# Output of a DFT surrogate for known or invented materials (not calculations)

Crystal & Symmetry & Theory & Result \\
\hline
PdCu2Sb2 & P63/mmc & ML-r2SCAN+rVV10 & position of the reflectivity dip 473 nm \\
PrEr3S6 & P21/m & ML-r2SCAN & CB1–CB2 separation 0.62 eV \\
SnCu$_{2}$In$_{4}$Zn$_{3}$Sr & No. 107 & ML-r2SCAN & DOS at E$_{F}$ with SOC 0.310 per eV per atom \\
C$_{4}$F$_{9}$N$_{3}$O$_{6}$ & No. 1 & ML-r2SCAN+rVV10 shifted to the HSE06 gap & 589 nm absorption coefficient due to k-conserving transitions 0.0 per μm \\
AlS$_{6}$Sm$_{3}$ & Pnnm & ML-r2SCAN & shear sound velocity 2.84 km s⁻¹ \\
BaCuOS & No. 11 & ML-r2SCAN & bulk modulus (K) 54 GPa \\
RuLaSi$_{3}$ & No. 107 & ML-r2SCAN & Poisson ratio (ν) 0.274 \\
BeIrFe$_{2}$ & No. 129 & ML-r2SCAN & total magnetic moment per atom 1.523 μB/atom \\
NbLuBa$_{2}$O$_{6}$ & No. 99 & ML-r2SCAN shifted to the HSE06 gap & photovoltaic efficiency limit of a 0.5 μm film from direct optical transitions 0.0 % \\
V$_{4}$Au$_{2}$CCo & No. 164 & ML-r2SCAN & T$_{lum}$ (film thickness 10 nm) 16.3 % \\
SrSn12Ge2PbS16 & Cm & ML-r2SCAN+rVV10 and r2SCAN & stiffness coefficient c$_{33}$ 56 GPa \\
BaCu4Al & Cmmm & ML-r2SCAN & average acoustic velocity 2.26 km s⁻¹ \\
Ag$_{9}$Si$_{2}$O$_{11}$N & No. 1 & ML-r2SCAN & compressional wave velocity 3.72 km s⁻¹ \\
MnZrHf & No. 129 & ML-r2SCAN & formation energy with SOC -0.01 eV/atom \\
Ni$_{3}$ZnO$_{4}$ & No. 194 & ML-r2SCAN+U shifted to the HSE06 gap & estimated absorption onset relative to the band gap 0.619 eV \\
W3SiN5 & P321 & ML-r2SCAN & resistivity–mean free path product along the worst axis 164 ×10⁻¹⁶ Ω m² \\
Rh$_{6}$MgZr$_{5}$ & No. 12 & ML-r2SCAN & L* value 72.9 \\
Au$_{3}$Rh$_{2}$La$_{2}$ & No. 12 & ML-r2SCAN & L* value 76.7 \\
HgLaNaBr$_{6}$ & No. 2 & ML-r2SCAN shifted to the HSE06 gap & Abbe value 17.1 \\
Ta$_{2}$CaSr$_{3}$O$_{9}$ & No. 164 & ML-r2SCAN with spin–orbit coupling & conduction-band spin splitting Δ$_{c}$ 0.0 meV \\
W$_{2}$Ta$_{5}$Hf & No. 139 & ML-r2SCAN & hyperbolic window width 0.000 eV \\
Cu$_{5}$Sb$_{4}$Te$_{5}$ & No. 44 & ML-r2SCAN & position of the reflectivity dip 514 nm \\
PdAg$_{2}$In$_{6}$Mg$_{3}$ & No. 8 & ML-r2SCAN & DOS at E$_{F}$ with SOC 0.330 per eV per atom \\
Co$_{3}$NbAs$_{4}$O$_{16}$ & No. 6 & ML-r2SCAN+U & VB1–VB2 splitting in the spin channel of the VBM 0.166 eV \\